Machine-learning estimates, not calculations

Formula, Symmetry, Case, Theory, Remark, Result
wurtzite ZnO, -, extra Cu atom between lattice sites directly beside the Ag-on-Zn substitution, surrogate HSE06, shallow levels aren't counted, energy of the +2/+1 transition above the valence band top 0.24 eV
rhombohedral LaAlO3, -, nearest-neighbor pair of a Zn atom occupying a La site and Mg substituting for Al, ML-predicted HSE06, shallow levels aren't counted, (0/-1) level measured from the valence band maximum 0.7 eV
"hafnon, HfSiO4", -, Be substituting for Hf paired with a Si vacancy, ML-estimated HSE06, shallow levels aren't counted, transition level above valence band (+1/0) 0.53 eV
4H-SiC, -, O substituting for Si paired with the F-on-C substitution at nearest-neighbour distance, ML-estimated HSE06, shallow levels aren't counted, 0/-1 level relative to the VBM 2.38 eV
α-quartz SiO2, P3221, one Li atom in place of a host Si atom next to the P_Si substitutional defect, ML-predicted HSE06, -, binding energy (positive if they attract) (Li_Si(0) + P_Si(+1) → Li_Si–P_Si(+1)) 1.31 eV
β-Ga2O3, -, interstitial Cl next to interstitial F, ML-predicted HSE06, -, defect-pair binding energy for Cl_i(+1) + F_i(-1) → Cl_i–F_i(0) 1.06 eV
m-HfO2, -, O at a site normally held by Hf with the O interstitial as its nearest neighbour, ML-HSE06, -, pair binding energy (O_Hf(+1) + O_i(0) → O_Hf–O_i(+1)) 1.04 eV
cubic BN, -, complex of substitutional Lu on the B site and O substituting for N at nearest-neighbour separation, ML-estimated HSE06, shallow levels aren't counted, location of ε(+1/0) above the valence band edge 4.79 eV
tetragonal SrTiO3, -, 1NN complex of Cd substituting for Sr with Ca occupying one Ti site, ML-predicted HSE06, -, charge-neutral pair binding energy 0.4 eV
"Hf0.5Zr0.5O2 in hafnia's polar orthorhombic form, with Hf and Zr in alternate (001) planes", -, nearest-neighbour pair of a single Na interstitial and C substituting for O, ML-HSE06, -, binding energy for all-neutral constituents 2.67 eV
cuprite Cu2O, -, complex of a gallium atom occupying a copper site and substitutional tellurium on the oxygen sublattice, surrogate HSE06, shallow levels aren't counted, charge transition level (+2/+1) below the conduction band minimum 1.33 eV
rutile GeO2, -, single Al atom replacing Ge as a nearest neighbour of a single Li interstitial, ML-predicted HSE06, -, "binding energy, neutral complex from neutral partners 4.02 eV"
Si-I, -, Na atom at an interstitial site paired with a Si interstitial, ML-predicted HSE06, -, pair binding energy at total charge -1 1.23 eV
diamond, -, "nearest-neighbor pair of an extra, interstitial chlorine atom and selenium replacing a carbon atom", estimated HSE06, -, binding energy in the neutral charge state 1.79 eV
Si2N2O, Cmc21, "P migration by the interstitial mechanism, orthorhombic, charge +5", surrogate r2SCAN, -, migration energy 2.29 eV
beta-Si3N4, -, complex of a hydrogen interstitial and a vanadium interstitial, ML-HSE, shallow levels aren't counted, transition level above valence band (0/-1) 4.67 eV
ZB GaAs, -, Si at a site normally held by As and Be at an interstitial site side by side, surrogate HSE06, -, binding energy for E_F pinned at the conduction band's bottom 0.33 eV
cubic ZnS, -, N_S-Ni_i complex, estimated HSE06, -, binding energy with the Fermi level at the conduction band's bottom 0.41 eV
zinc-blende SiGe, -, "1NN complex of a single H interstitial with a single Sb atom replacing Si, an ordered alloy", estimated HSE06, -, binding energy of the pair in charge state +2 -0.32 eV
rock-salt MgO, -, single F interstitial as a nearest neighbour of the Zr-on-Mg substitution, ML-HSE06, -, binding energy (positive if they attract) (between neutral defects) 5.24 eV
zinc-blende InP, -, 1NN complex of one C atom in an interstitial position with a single H interstitial, ML-estimated HSE06, shallow levels aren't counted, ε(0/-1) − E_V 1.33 eV
CdTe, F-43m, "W_int [+6], zinc-blende", ML-HSE06, -, diffusion barrier 1.8 eV
germanium, -, As_Ge-N_i pair, ML-predicted HSE06, -, binding energy of the neutral pair 0.91 eV
monoclinic ZrO2, P21/c, C on Zr's site next to interstitial Cr, surrogate HSE06, -, binding energy (attraction positive) for C_Zr(0) + Cr_i(+2) → C_Zr–Cr_i(+2) 1.8 eV
Al2O3, -, "Mo interstitial, q = +1, θ-phase", ML-HSE06, -, diffusion barrier 0.63 eV
rutile TiO2, P42/mnm, 1NN complex of the Be_Ti substitutional defect with Be at a site normally held by Ti, ML-HSE06, shallow levels aren't counted, transition level below conduction band (0/-2) 2.5 eV
SnO2, P42/mnm, "W in interstitial configuration carrying total charge +4, rutile", ML-estimated HSE06, -, energy barrier for diffusion (excluding formation) 1.56 eV
CoSi2, Fm-3m, "As migration by the vacancy mechanism, fluorite-type, on Si's site, paired with a vacancy of Si", ML-predicted r2SCAN, -, diffusion barrier 1.99 eV
wurtzite GaN, -, C on N's site next to Zr on Ga's site, surrogate HSE06, -, binding energy of the 0 complex 0.5 eV
wurtzite AlN, P63mc, H_i-O_i pair, ML-estimated HSE06, shallow levels aren't counted, location of ε(+1/-1) above the valence band edge 2.31 eV
cubic Y2O3, -, Ge on Y's site next to Mg on Y's site, ML-HSE06, -, binding energy of the complex formed via Ge_Y(-3) + Mg_Y(-1) → Ge_Y–Mg_Y(-4) -0.52 eV
ZnTe, F-43m, lanthanum at a zinc site next to a N_Te substitution, ML-estimated HSE06, -, complex binding energy with E_F at the valence band's top 0.85 eV